| compound | space group | system | method | Wigner coherence term as a percentage of total κ_L |
|---|---|---|---|---|
| orthorhombic boron oxide (B2O3) | Pbcn, #60 | at 300 K | ML-r2SCAN meta-GGA | 0.7 |
| rhombohedral CaSi4As6O24 | R-3, #148 | at 300 K | ML-r2SCAN meta-GGA | 26.2 |
| Mg2CuSi2O7 | P-421m | at 300 K | ML-r2SCAN meta-GGA | 28.5 |
| orthorhombic ordered Cd0.2Zn0.8Te0.8S0.2 | Imm2, #44 | at 300 K | ML-r2SCAN+rVV10 | 1.4 |
| tetragonal ordered Cd0.25Zn0.75SiAs2 | P-4, #81 | at 300 K | ML-r2SCAN meta-GGA | 1.1 |
| orthorhombic Mg2SbO5H | Pnma, #62 | at 300 K | ML-r2SCAN meta-GGA | 7.9 |
| La2Sc3TlAg6O12 | R-3m | at 300 K | ML-r2SCAN meta-GGA | 7.9 |
| BeZn2As2 | P-3m1 | at 300 K | ML-r2SCAN meta-GGA | 9.2 |
| Al2VS4(PS4) | P-1 | at 300 K | ML-r2SCAN meta-GGA | 8.3 |
| TbHfMnBr3Cl6 | Pm | at 300 K | ML-r2SCAN+rVV10 | 23.4 |
| monoclinic barium dititanate (BaTi2O5) | C2/c, #15 | at 300 K | ML-r2SCAN meta-GGA | 20.8 |
| Hf3Mg3TiBeN8 | R-3m | at 300 K | ML-r2SCAN meta-GGA | 9.3 |
| orthorhombic Ga3Sc3Mg4HfO15 | Imma, #74 | at 300 K | ML-r2SCAN meta-GGA | 5.1 |
| monoclinic barium bromide (BaBr2) | C2/m, #12 | at 300 K | ML-r2SCAN+U+rVV10 | 16.3 |
| orthorhombic La7DyO12 | I2_12_12_1, #24 | at 300 K | ML-r2SCAN meta-GGA | 9.5 |
| orthorhombic SnTiMgGeO6 | Amm2, #38 | at 300 K | ML-r2SCAN meta-GGA | 10.4 |
| AgBS2 | P-1 | at 300 K | ML-r2SCAN+rVV10 | 18.7 |
| monoclinic YAgPb2O6 | P2_1/c, #14 | at 300 K | ML-r2SCAN+U | 21.3 |
| orthorhombic GeNCl | Pmmn, #59 | at 300 K | ML-r2SCAN+rVV10 | 0.4 |
| orthorhombic AlTlP2O7 | P2_12_12_1, #19 | at 300 K | ML-r2SCAN+U | 34.3 |
| tetragonal La2EuO4I | P4/mmm, #123 | at 300 K | ML-r2SCAN meta-GGA | 3.3 |
| trigonal PdNa2TeO6 | P-31c, #163 | at 300 K | ML-r2SCAN meta-GGA | 3.3 |
| monoclinic TiSr2OF6 | Cc, #9 | at 300 K | ML-r2SCAN meta-GGA | 31.0 |
| monoclinic WSc2O6 | P2/c, #13 | at 300 K | ML-r2SCAN meta-GGA | 9.3 |
| monoclinic Cr5RbS8 | C2/m, #12 | at 300 K | ML-r2SCAN meta-GGA | 3.6 |
| monoclinic Ti2O9P2 | C2/m, #12 | at 300 K | ML-r2SCAN meta-GGA | 10.1 |
| SnZr3O4F6 | Fm-3m | at 300 K | ML-r2SCAN meta-GGA | 25.6 |
| tetragonal Sn7Mg2CaP14 | P-4, #81 | at 300 K | ML-r2SCAN meta-GGA | 8.3 |
| monoclinic Hg2SnMgK2Br10 | P2/m, #10 | at 300 K | ML-r2SCAN+rVV10 | 43.2 |
| CaSiO3 | Pna21 | at 300 K | ML-r2SCAN meta-GGA | 15.2 |
| monoclinic IrCuBa3O6 | C2/c, #15 | at 300 K | ML-r2SCAN meta-GGA | 7.4 |
| orthorhombic distrontium cuprate (Sr2CuO3) | Immm, #71 | at 300 K | ML-r2SCAN meta-GGA | 3.0 |